Estimated by a model fitted to DFT

Q: What does ML-estimated r²SCAN+rVV10 give for Ir(111) on Sn-ended Ti2SnC(0001) (211 MAX structure) (remark: this method has passed no lab check, and failed one on pairs that react)?
A: The work of separation is 3.7 J/m².

Q: What does ML-estimated r²SCAN+rVV10 give for a film of tetragonal TaRu(110) on cubic TiN(100)?
A: The work of separation is 3.1 J/m².

Task: estimate the ML-estimated r²SCAN+rVV10 result for a film of cubic VTc(110) on cubic PbSe(111) (remark: this method failed a lab check: work of separation).
Answer: work of separation 1.2 J/m²

Task: estimate the ML-estimated r²SCAN+rVV10 result for Cmcm ZrTe5(010) on Fm-3m Na2O(111) (remark: this method failed a lab check: work of separation).
Answer: work of separation 0.3 J/m²

Task: estimate the ML-estimated r²SCAN+rVV10 result for a film of hexagonal ZrB2(10-11) on orthorhombic Mo2C(101).
Answer: work of separation 4.2 J/m²

Task: estimate the ML-estimated r²SCAN+rVV10 result for a film of orthorhombic ScGe(010) on cubic LaRh2(111).
Answer: work of separation 2.2 J/m²

Task: estimate the ML-estimated r²SCAN+rVV10 result for a film of orthorhombic LaRh(010) on orthorhombic Ir2Si(100).
Answer: work of separation 3.2 J/m²

Task: estimate the ML-estimated r²SCAN+rVV10 result for a film of orthorhombic YGe3(010) on tetragonal ZrH2(101).
Answer: work of separation 2.2 J/m²

Q: What does ML-estimated r²SCAN+rVV10 give for a film of orthorhombic TaNi3(100) on orthorhombic RuP2(001) (remark: this method failed a lab check: work of separation)?
A: The work of separation is 3.8 J/m².

Task: estimate the ML-estimated r²SCAN+rVV10 result for a film of rhombohedral Pt2Te3(0001) on cubic CaF2(111) (remark: this method failed a lab check: work of separation).
Answer: work of separation 0.3 J/m²

Q: What does ML-estimated r²SCAN+rVV10 give for a film of cubic YbIn(110) on cubic Ag(111)?
A: The work of separation is 2 J/m².

Q: What does ML-estimated r²SCAN+rVV10 give for a film of hexagonal Ru(10-11) on tetragonal NbRu(101)?
A: The work of separation is 6 J/m².

Q: What does ML-estimated r²SCAN+rVV10 give for a film of tetragonal PbTiO3(100) on cubic BaS(100)?
A: The work of separation is 0.8 J/m².

Task: estimate the ML-estimated r²SCAN+rVV10 result for a film of cubic TiRu(100) on TiO2(101) (P4_2/mnm) (remark: this method failed a lab check: work of separation).
Answer: work of separation 3.3 J/m²

Task: estimate the ML-estimated r²SCAN+rVV10 result for Pa-3 PtP2(110) on I-42d CuAlSe2(110).
Answer: work of separation 1.5 J/m²

Task: estimate the ML-estimated r²SCAN+rVV10 result for a film of rhombohedral Th3N4(0001) on rhombohedral ZrCl2(0001).
Answer: work of separation 0.3 J/m²

Task: estimate the ML-estimated r²SCAN+rVV10 result for a film of trigonal Ni2In3(01-11) on tetragonal Na4OI2(001) (remark: this method failed a lab check: work of separation).
Answer: work of separation 0.3 J/m²

Task: estimate the ML-estimated r²SCAN+rVV10 result for a film of trigonal TiTe2(0001) on cubic Co2MnSn(111).
Answer: work of separation 1.7 J/m²

Task: estimate the ML-estimated r²SCAN+rVV10 result for a film of hexagonal Sr(10-10) on cubic Li(100).
Answer: work of separation 0.7 J/m²

Task: estimate the ML-estimated r²SCAN+rVV10 result for Mg(0001) on B-ended Ta2B(001) (CuAl2 structure) (remark: this method has passed no lab check, and failed one on pairs that react).
Answer: work of separation 2.4 J/m²

Task: estimate the ML-estimated r²SCAN+rVV10 result for a film of hexagonal Tc(0001) on tetragonal MgF2(101) (remark: this method failed a lab check: work of separation).
Answer: work of separation 0.9 J/m²

Q: What does ML-estimated r²SCAN+rVV10 give for a film of tetragonal NbIr(110) on hexagonal ThNi2(10-10)?
A: The work of separation is 4.7 J/m².

Task: estimate the ML-estimated r²SCAN+rVV10 result for a film of cubic TmTl(110) on cubic TaN(100).
Answer: work of separation 2.1 J/m²

Task: estimate the ML-estimated r²SCAN+rVV10 result for a film of cubic TbAs(100) on cubic MgPd(100).
Answer: work of separation 2 J/m²

Task: estimate the ML-estimated r²SCAN+rVV10 result for Al(111) bonded to LiCl(001) (remark: this method failed a lab check: a work of adhesion's change between two substrates).
Answer: work of separation 0.2 J/m²

Q: What does ML-estimated r²SCAN+rVV10 give for a film of cubic PbTe(100) on cubic HgF2(111)?
A: The work of separation is 1 J/m².

Q: What does ML-estimated r²SCAN+rVV10 give for a film of tetragonal Mo2N(001) on cubic Co2MnSn(110)?
A: The work of separation is 3.5 J/m².

Q: What does ML-estimated r²SCAN+rVV10 give for a film of cubic ScPt3(110) on tetragonal AgLaOS(001) (remark: this method failed a lab check: work of separation)?
A: The work of separation is 2.3 J/m².

Task: estimate the ML-estimated r²SCAN+rVV10 result for a film of tetragonal PaAs2(001) on tetragonal V5Si3(100).
Answer: work of separation 3.2 J/m²

Task: estimate the ML-estimated r²SCAN+rVV10 result for P42/mnm TaO2(100) on Pm-3m FeCo(110).
Answer: work of separation 2 J/m²

Task: estimate the ML-estimated r²SCAN+rVV10 result for a film of tetragonal Ta2Se(001) on tetragonal AgInS2(110) (remark: this method failed a lab check: work of separation).
Answer: work of separation 0.4 J/m²

Q: What does ML-estimated r²SCAN+rVV10 give for Sb(0001) on CaSnO3(001) (orthorhombic perovskite structure) (remark: this method failed a lab check: a work of adhesion's change between two substrates)?
A: The work of separation is 0.4 J/m².